Machine-learning estimates, not calculations

CoGe2(201) (Cmce) with a Mg(0001) (P63/mmc) overlayer | ML-r²SCAN+rVV10 | work of separation: 1.86 J m-2
TaB2(10-12) (P6/mmm) with a Cr(110) (Im-3m) overlayer | ML-r²SCAN+rVV10 | work of separation: 4.65 J m-2
Ta2GaC(0001) (P63/mmc) with an YGe(001) (Cmcm) overlayer | ML-r²SCAN+rVV10 | work of separation: 3.16 J m-2
Nb(110) on Si-ended Mo3Si(110) (A15 structure) | ML-r²SCAN+rVV10 (remark: this method has passed no lab check, and failed one on pairs that react) | work of separation: 4.11 J m-2
ZnFe2O4(100) (Fd-3m) with a NaCl(100) (Fm-3m) overlayer | ML-r²SCAN+rVV10 | work of separation: 0.57 J m-2
FeP2(010) (Pnnm) with a Li(111) (Im-3m) overlayer | ML-r²SCAN+rVV10 (remark: this method failed a lab check: work of separation) | work of separation: 2.26 J m-2
Te(10-10) (P3121) with a ThGe(100) (Fm-3m) overlayer | ML-r²SCAN+rVV10 (remark: this method failed a lab check: work of separation) | work of separation: 1.12 J m-2
TiSi2(010) (Fddd) with a Cu6Sn5(110) (C2/c) overlayer | ML-r²SCAN+rVV10 | work of separation: 2.36 J m-2